BaGeO₃/SrSnO₃ on a (001) GdScO₃ substrate by an ML model of a dielectric-dependent hybrid + spin-orbit coupling (remark: this method failed a lab check) => hole barrier from the first layer into the second 0.8 eV
Sr₀.₅Ba₀.₅TiO₃/BaTiO₃ on a (001) Ba₀.₅Sr₀.₅TiO₃ substrate by an ML model of a dielectric-dependent hybrid + spin-orbit coupling (remark: this method failed a lab check) => hole barrier from the first layer into the second 0.0 eV
β-In₀.₅Al₀.₅GaO₃/β-AlGa₀.₇₅In₀.₂₅O₃ on a (001) β-AlGaO₃ substrate by an ML model of a dielectric-dependent hybrid + spin-orbit coupling (remark: this method failed a lab check) => hole barrier from the first layer into the second 0.4 eV
β-In₀.₂₅Al₀.₇₅GaO₃/β-Ga₀.₅Al₁.₅O₃ on a (010) β-Al₀.₇₅Ga₁.₂₅O₃ substrate by an ML model of a dielectric-dependent hybrid + spin-orbit coupling (remark: this method failed a lab check) => hole barrier from the first layer into the second 0.2 eV
PbTiO₃/SrGe₀.₂₅Ti₀.₇₅O₃ on a (001) NdScO₃ substrate by an ML model of a dielectric-dependent hybrid + spin-orbit coupling (remark: this method failed a lab check) => hole barrier from the first layer into the second 0.9 eV
KTaO3/Ba0.5Pb0.5TiO3 on SrZrO3(001) by an ML model of a dielectric-dependent hybrid + spin-orbit coupling (remark: this method failed a lab check) => hole barrier from the first layer into the second -0.6 eV
Sr₀.₅Pb₀.₅Hf₀.₂₅Ti₀.₇₅O₃/Pb₀.₅Ba₀.₅HfO₃ on a (001) PbHfO₃ substrate by an ML model of a dielectric-dependent hybrid + spin-orbit coupling (remark: this method failed a lab check) => hole barrier from the first layer into the second 0.3 eV
β-AlGaO₃/β-AlGa₀.₇₅In₀.₂₅O₃ on a (010) β-Ga₂O₃ substrate by an ML model of a dielectric-dependent hybrid + spin-orbit coupling (remark: this method failed a lab check) => hole barrier from the first layer into the second 0.1 eV
LaScO3/La0.5Y0.5ScO3 on SrZrO3(001) by an ML model of a dielectric-dependent hybrid + spin-orbit coupling (remark: this method failed a lab check) => hole barrier from the first layer into the second 0.0 eV
β-Al1.5In0.5O3/β-Al0.75In0.25GaO3 on β-Ga2O3(001) by an ML model of a dielectric-dependent hybrid + spin-orbit coupling (remark: this method failed a lab check) => hole barrier from the first layer into the second -0.2 eV
β-Al₀.₇₅In₀.₅Ga₀.₇₅O₃/β-Ga₀.₇₅Al₁.₂₅O₃ on a (2̄01) β-Ga₂O₃ substrate by an ML model of a dielectric-dependent hybrid + spin-orbit coupling (remark: this method failed a lab check) => hole barrier from the first layer into the second 0.6 eV
β-Al₀.₂₅In₀.₂₅Ga₁.₅O₃/β-Ga₁.₅Al₀.₅O₃ on a (010) β-AlIn₀.₅Ga₀.₅O₃ substrate by an ML model of a dielectric-dependent hybrid + spin-orbit coupling (remark: this method failed a lab check) => hole barrier from the first layer into the second -0.1 eV
β-Al₁.₂₅In₀.₂₅Ga₀.₅O₃/β-Ga₁.₅Al₀.₅O₃ on a (001) β-Ga₂O₃ substrate by an ML model of a dielectric-dependent hybrid + spin-orbit coupling (remark: this method failed a lab check) => hole barrier from the first layer into the second -0.2 eV
NaTaO₃/CaHfO₃ on a (001) KTa₀.₂₅Sb₀.₇₅O₃ substrate by an ML model of a dielectric-dependent hybrid + spin-orbit coupling (remark: this method failed a lab check) => hole barrier from the first layer into the second 0.2 eV
β-Ga₀.₇₅Al₁.₂₅O₃/β-Al₁.₂₅In₀.₂₅Ga₀.₅O₃ on a (010) β-Al₀.₂₅Ga₁.₇₅O₃ substrate by an ML model of a dielectric-dependent hybrid + spin-orbit coupling (remark: this method failed a lab check) => hole barrier from the first layer into the second 0.1 eV
AgNbO₃/LaGaO₃ on a (001) SrTiO₃ substrate by an ML model of a dielectric-dependent hybrid + spin-orbit coupling (remark: this method failed a lab check) => hole barrier from the first layer into the second 1.0 eV